ZnGa3ON3 in P1, Dy substituting for Zn by ML-HSE06 (remark: further charges may be stable; 4f levels left out) → (+/0) donor level above the valence band 2.6 eV
MgZrIrIn in F-43m, H in an interstitial position by ML-HSE06 (remark: further charges may be stable) → (+/0) donor level above the valence band 1.1 eV
GaAl3N4 in Pmn21, Ge substituting for Ga by ML-r2SCAN with HSE06 band edges (remark: further charges may be stable) → (+/0) donor level above the valence band 4.5 eV
Zr2P3NO13 in R-3m, S on N's site by ML-r2SCAN with HSE06 band edges (remark: further charges may be stable) → (+/0) donor level above the valence band 2.2 eV